BiCrO3 (C2/c); ML-r²SCAN+U; modulus of rigidity (G): 83 GPa